# ML estimates

According to ML-r2SCAN shifted to the HSE06 gap, Nb6Mg5Sb4O30 [Pm] has a 589 nm refractive index of 2.08.